Estimated by a model fitted to DFT

We ran surrogate HSE06 on the 1NN complex of F at a site normally held by C with one B atom in place of a host C atom in 4H-SiC and found that its binding energy when E_F lies at the valence band's top is 0.9 eV.